Estimates, from a fitted model

For each compound: ML-estimated energy gap [electron-volts]; ML-estimated volume per atom [Å³]; ML-estimated melting point T_m [K]; ML-estimated Debye temperature θ_D [K]
CrBr2.88Cl0.12 is 1.6, 26.0, 822, 180
Lu5Ir2O12 is 0.77, 12.37, 2108, 360
Ag3CeRb2Te4 is 1.2, 32.2, 1157, 150
ZrS1.27Se0.73 is 1.5, 23.6, 1576, 250
CsSmP4O12 (#14) is 7.2, 14.51, 1207, 370
Bi4P2S11 is 1.6, 24.1, 964, 200
InP0.92As0.08 is 1.3, 25.5, 1257, 300
SmSc3Cr6Cu8O23 is 1.6, 10.50, 1747, 500
Sm3In0.98Mo0.02S6 is 1.9, 22.5, 1644, 290
In0.53Ru0.074Ga0.296Al0.1As is 1.0, 24.7, 1149, 260
Cd0.98Hg0.02Se is 1.6, 28.1, 1477, 180
CsLaZnS3 is 3.5, 28.8, 1442, 200
Ga1.85Fe0.15O3 is 4.0, 10.59, 1823, 560
CoNb2V2O11 is 1.7, 12.85, 1470, 450
Cs6Ba4As6Cl2O29 is 5.1, 18.77, 1196, 240
Zn0.21Cd0.79Te is 1.6, 32.2, 1286, 170